Rough figures, taken from calculations and perturbed at random

approximate HSE06 run on litharge-type SnO, complex of Ga occupying one Sn site and Ga at a site normally held by Sn at nearest-neighbour separation finished: +2/0 thermodynamic level below the CBM = 0.63 eV
approximate HSE06 run on low quartz (SiO2), B_Si-Ga_Si complex (remark: the host may rearrange around B_Si–Ga_Si(0)) finished: 0/-1 thermodynamic level below the CBM = 5.71 eV
approximate HSE06 run on corundum (Al2O3), nearest-neighbor pair of Si in place of one Al atom and Hf substituting for Al finished: distance of the +2/0 level below the conduction band = 2.37 eV
approximate HSE06 run on monoclinic Ga2O3, lithium in place of one gallium atom finished: CBM-referenced depth of ε(0/-1) = 3.13 eV